Approximate values: calculated results with some random noise added.

The value we adopt for the approximate r2SCAN+rVV10 with HSE06 band edges electron barrier from the lower sheet into the upper of MgI<sub>2</sub>/MoSe<sub>2</sub> bilayer is about 1.08 eV.
Density functional theory with approximate r2SCAN+rVV10 with HSE06 band edges puts the electron barrier from the lower sheet into the upper for phosphorene/SiH bilayer at about -1.3 eV.
When ZrSSe on PtSeS is treated with approximate r2SCAN+rVV10 with HSE06 band edges, the electron barrier from the lower sheet into the upper is -0.6 eV.
The approximate r2SCAN+rVV10 with HSE06 band edges functional places the electron barrier from the lower sheet into the upper for WSTe/PbI<sub>2</sub> bilayer at 1.37 eV.
In the approximate r2SCAN+rVV10 with HSE06 band edges description of HfSeS/MoTeSe bilayer, the electron barrier from the lower sheet into the upper is about -0.66 eV.
Our approximate r2SCAN+rVV10 with HSE06 band edges estimate of the electron barrier from the lower sheet into the upper for GaGeTe on SnS is -0.93 eV.
The approximate r2SCAN+rVV10 with HSE06 band edges prediction for the electron barrier from the lower sheet into the upper of PtSSe/WSeTe bilayer is -0.5 eV.
The approximate r2SCAN+rVV10 with HSE06 band edges electron barrier from the lower sheet into the upper for GaGeTe/In2Se3-oct bilayer (remark: unreliable, as it has next to no gap) is 1.38 eV.
Using approximate r2SCAN+rVV10 with HSE06 band edges, we find that the electron barrier from the lower sheet into the upper for YOI/PbFI bilayer is about 1.7 eV.
For a system consisting of WSe<sub>2</sub>/PbBi<sub>2</sub>Te<sub>4</sub> bilayer, the approximate r2SCAN+rVV10 with HSE06 band edges electron barrier from the lower sheet into the upper is 1.46 eV.
In the approximate r2SCAN+rVV10 with HSE06 band edges description of MoSeS/WSeTe bilayer, the electron barrier from the lower sheet into the upper is about -1.10 eV.
We report the approximate r2SCAN+rVV10 with HSE06 band edges electron barrier from the lower sheet into the upper for PtTe<sub>2</sub>/W<sub>0.25</sub>Mo<sub>0.75</sub>S<sub>2</sub> bilayer as 0.0 eV.
In the case of GeH/antimonene bilayer, the electron barrier from the lower sheet into the upper from approximate r2SCAN+rVV10 with HSE06 band edges is about 0.50 eV.
For reference, the approximate r2SCAN+rVV10 with HSE06 band edges electron barrier from the lower sheet into the upper for MgI2 on WSe2 is about 1.11 eV.
